Neural-network predictions for materials that may not exist:

With ML-r2SCAN meta-GGA, we obtain for KNaLiAs (#164) a reflectivity below the band gap of 0.173.
With ML-r2SCAN meta-GGA, we obtain for the (100) surface of SeO2 (#92) a predicted energy gap at the surface of 3.48 eV.
With ML-r2SCAN meta-GGA, we obtain for BeCN2 (#8) a phonon free energy F_ph(600 K) of 83 meV per atom.
With ML-r2SCAN meta-GGA, we obtain for Ti5Pd6Al (#71) an energy of the lowest plasmon mode of 11.9 eV.
With ML-r2SCAN meta-GGA, we obtain for Rh4FeAg2 (#166) a width of the hyperbolic region of 0.000 eV.
With ML-r2SCAN meta-GGA, we obtain for Sr2AuZn2 (C2/m) an absorptive part ε_2 of the interband dielectric function averaged from 800 to 2500 nm of 38.6.
With ML-r2SCAN meta-GGA, we obtain for Ca2NiIrN2 (#136) a 11 component of the elastic stiffness tensor in Voigt notation of 246 GPa.
Calculations on TlMg2SbO6 (#146) with ML-HSE06 hybrid DFT yield a predicted E_g^dir of 2.92 eV.
Calculations on CoRh2Zn3 (#63) with ML-r2SCAN meta-GGA yield a volume-normalized absorption cross section of a small nanosphere in water (400–700 nm) of 17.5 μm²/μm³.
Calculations on NiCoSn2O6 (#148) with ML-r2SCAN+U yield an effective electron mass in the c direction of 0.31 m₀.
With ML-HSE06 hybrid DFT, we obtain for the point defect Si(Mg) in MgCdGe2As4 (#82) (remark: further charges may be stable) a trap depth E_c − E_t (+1/0) of 0.09 eV.
With ML-r2SCAN meta-GGA, we obtain for F2Ge5 (#65) a root-mean-square Fermi velocity of 6.32 ×10⁵ m/s.
With ML-r2SCAN meta-GGA, we obtain for Ca2Ta3InGa4Au3 (#115) an absorptive part ε_2 of the interband dielectric function averaged from 800 to 2500 nm of 26.2.
With ML-r2SCAN meta-GGA, we obtain for FePdLa (#15) a smallest principal plasma frequency of 1.72 eV.
Calculations on AgPdO(PO4) (#15) with ML-r2SCAN meta-GGA yield a 11 component of the elastic stiffness tensor in Voigt notation of 184 GPa.
With ML-r2SCAN meta-GGA, we obtain for MgAu2InAl (P3m1) an absorptive part ε_2 of the interband dielectric function averaged from 800 to 2500 nm of 13.4.